{"formula": "Ti4Au3Al2(20-1) slab", "sg": "C2/m", "xc": "ML-r2SCAN", "workfunction [eV]": 4.05}
{"formula": "Eu2Co(SO4)2(TeO3)2(010) slab", "sg": "P-1", "xc": "ML-r2SCAN", "workfunction [eV]": 6.31}
{"formula": "SrPd6CdBi4(11-1) slab", "sg": "P-1", "xc": "ML-r2SCAN", "workfunction [eV]": 3.91}
{"formula": "Ba2RhHfO6(100) slab", "sg": "P2_1/c", "xc": "ML-r2SCAN", "workfunction [eV]": 4.55}
{"formula": "Hf2ZrCo3(001) slab", "sg": "P4/mmm", "xc": "ML-r2SCAN", "workfunction [eV]": 3.68}
{"formula": "Mo(111) slab", "sg": "Pm-3n", "xc": "ML-r2SCAN", "workfunction [eV]": 4.13}
{"formula": "Ti2CAs(01-18) slab", "sg": "R3m", "xc": "ML-r2SCAN", "workfunction [eV]": 4.10}
{"formula": "LiSe2(10-11) slab", "sg": "P-3m1", "xc": "ML-LDA", "workfunction [eV]": 5.14}